Compound; Space group; Case; Theory; Remark; Formation energy with Fermi level in mid gap [eV]
BaAgP (barium silver phosphide); P-62m; P self-interstitial, optimal growth conditions for forming the defect; ML-r2SCAN with HSE06 band edges; further charges may be stable; 1.62